| Compound | Symmetry | Theory | Mean ε2 over 800–2500 nm (interband only, no Drude term) |
|---|---|---|---|
| hexagonal La3Mg3PtAu2 | P-62m | ML-r2SCAN | 37 |